A fitted model's guesses for known or invented materials.

Zr2B2Cl in P63/mmc, No. 194 / ML-r2SCAN meta-GGA / compression modulus: 105 GPa